Neural-network predictions for known or invented materials.

With ML-r2SCAN+rVV10, we obtain for 1L-MoTe2 contacted by Sc(0001) an ideal work of separation (unrelaxed) of 1.64 J m⁻².